Approximate values from a learned model for real and hypothetical materials (not first-principles results):

With ML-r2SCAN meta-GGA, we obtain for LaMg6Ga9Ni7Ir7 [P1] a predicted band-gap energy of 0.00 eV.
Calculations on amorphous silicon-arsenic-antimony-selenium-sulfur (4 at.% Si, 5 at.% As, 10 at.% Sb, 35 at.% Se and 46 at.% S) with ML-r2SCAN+D3 (remark: a learned potential made the glass) yield a predicted energy gap excluding band tails of 1.64 eV.